ML-DFT (r2SCAN) gives N8IrSi2 [P-1] a reflectance at 450 nm of 18.5 %.
ML-DFT (r2SCAN) gives AgRh3 [P4/mmm, no. 123] a reflectance at 450 nm of 73.3 %.
ML-DFT (r2SCAN) gives SnHf4As3 [P-3m1, no. 164] a reflectance at 450 nm of 44.4 %.
ML-r2SCAN+rVV10 gives Mg2In2Bi3S2 [P-3m1] a reflectance at 450 nm of 41.8 %.